* Cd2As2PI (C2/c): ML-HSE06 hybrid DFT estimated band-gap energy 1.55 eV
* CeS₃Sr (#11): ML-HSE06 hybrid DFT estimated band-gap energy 1.79 eV